Estimates, from a fitted model

The reference value for the ML-estimated elastic constant C13 of YCsF$_4$ is 17.6 GPa. The reference value for the ML-estimated elastic constant C13 of WNaKO$_4$ is 23.4 GPa.